Machine-learning estimates, not calculations

rock-salt HgPo(100) on a cubic ZnSe2(100) substrate
functional: estimated r2SCAN+rVV10
remark: this method failed a lab check: work of separation
work of separation: 0.54 J/m²

α-Ti3SiC2(0001) on a hexagonal MoSe2(0001) substrate
functional: estimated r2SCAN+rVV10
remark: this method failed a lab check: work of separation
work of separation: 2.08 J/m²

tetragonal ZrSiS(001) on a trigonal Sc2C(01-11) substrate
functional: estimated r2SCAN+rVV10
work of separation: 1.46 J/m²

cubic BaSnO3(100) on an orthorhombic ThS2(100) substrate
functional: estimated r2SCAN+rVV10
work of separation: 1.42 J/m²

β-Mo2N(001) on a rock-salt LiI(100) substrate
functional: estimated r2SCAN+rVV10
remark: this method failed a lab check: work of separation
work of separation: 0.69 J/m²

hexagonal WC(10-10) on an orthorhombic SrHfO3(101) substrate
functional: estimated r2SCAN+rVV10
remark: this method failed a lab check: work of separation
work of separation: 1.52 J/m²

P63/mmc SrCuAs(10-10) on P-3m1 Ag2BaS2(10-11)
functional: estimated r2SCAN+rVV10
work of separation: 0.99 J/m²

tetragonal GeO2(100) on an orthorhombic Sr2SnS4(100) substrate
functional: estimated r2SCAN+rVV10
work of separation: 0.32 J/m²

cubic ScF3(110) on a tetragonal CuInSe2(110) substrate
functional: estimated r2SCAN+rVV10
work of separation: 0.76 J/m²

Im-3m K(100) on C2/m AlNbO4(20-1)
functional: estimated r2SCAN+rVV10
remark: this method failed a lab check: work of separation
work of separation: 0.89 J/m²

P42/mnm MoO2(101) on I4/m Ti5Te4(110)
functional: estimated r2SCAN+rVV10
work of separation: 1.43 J/m²

cubic NaBr(110) on a double perovskite Ca3WO6(001) substrate
functional: estimated r2SCAN+rVV10
work of separation: 0.64 J/m²